# Output of a DFT surrogate for possibly hypothetical materials (not first-principles results)

With ML-r2SCAN+U, we obtain for NiHfO3 in R3c, rhombohedral an electron DOS mass mde of 16.2 mₑ.

Calculations on non-crystalline Si–W–Ti–O (15.9 at.% Si, 8.3 at.% W, 6.4 at.% Ti and 69.4 at.% O) with ML-r2SCAN+rVV10 (remark: a learned potential made the glass) yield an average cation coordination number of 4.44.

With ML-DFT-r2SCAN, we obtain for Ca6Al8Cu7Ag9Au7 in Cmmm a spin-wave bandwidth of 199 meV.

Calculations on ZrS2Cl2 in C2/m, monoclinic with ML-r2SCAN+rVV10 yield a Debye temperature (ΘD) of 243 K.

Calculations on Ca2Pd4AuSn3 in P31m, trigonal with ML-DFT-r2SCAN yield a largest intraband plasma frequency of 5.63 eV.

Calculations on ordered Mg0.75Hg0.125Zn0.125O in P4/mmm, tetragonal (at 300 kelvin) with ML-DFT-r2SCAN yield a lattice thermal diffusivity αL of 1.86 mm²/s.

Calculations on YPdSn2 in Cmcm, orthorhombic with ML-DFT-r2SCAN yield a daylight transmittance of a 10 nm film of 23.9 %.

With ML-DFT-r2SCAN, we obtain for LiRh2Al2 in Cmm2, orthorhombic a C11 of 259 GPa.

Calculations on Rb2Pd3Se4 in Fddd with ML-r2SCAN+rVV10 yield an energy separation to the next conduction band of 0.16 eV.

With ML-DFT-r2SCAN, we obtain for Sr5Si2N6 in C2/m a specific heat at constant volume at 298 K of 0.429 kJ/(kg K).

Calculations on Ba3In2Sb4 in C2/c with ML-DFT-HSE06 yield an estimated smallest direct gap including spin–orbit coupling (SOC) of 0.84 eV.

Calculations on CuZn2InSe4 in I-4, tetragonal with ML-DD-r2SCANH with spin-orbit coupling yield an excess of the smallest direct bandgap over the fundamental bandgap at the DD-r2SCANH level of 0.000 eV.